Within ML-r²SCAN, CaCu2SiP (I4mm) is found to have a plasma frequency of 4.65 eV.
Within ML-r²SCAN, Ni5LaCaSi2 (P4/mmm, tetragonal) is found to have a plasma frequency of 3.53 eV.
Within ML-r²SCAN, PtNiCaSr (Amm2, orthorhombic) is found to have a plasma frequency of 2.02 eV.
Within ML-r²SCAN, La6PdAu2 (P21/c) is found to have a plasma frequency of 1.73 eV.
RuZn2Y2 (I4/mmm, tetragonal) was studied in ML-r2SCAN+rVV10, from the Fermi surface, where its average plasma frequency ωp equals 4.49 eV.
Within ML-r²SCAN, Ni2CrSi3 (Pmc21, orthorhombic) is found to have a plasma frequency of 2.67 eV.
Within ML-r²SCAN, Pd2Rh3Ta3 (Pmmm, orthorhombic) is found to have a plasma frequency of 4.30 eV.
Mg4Au8Ba (I4/mmm, tetragonal) was studied in ML-r²SCAN, where its plasma frequency equals 5.12 eV.
Within ML-r²SCAN, Ti6OHf2 (P-31m, trigonal) is found to have an intraband plasma energy at the r2SCAN level of 2.41 eV.
La12SnGe5 (Immm) was studied in ML-r²SCAN, where its plasma frequency equals 1.43 eV.
Mg3AgAl2 (P4/mmm) was studied in ML-r²SCAN, where its plasma frequency equals 8.11 eV.
Within ML-r²SCAN, Al2Ni9Sb (P4/mmm, tetragonal) is found to have a plasma frequency of 2.33 eV.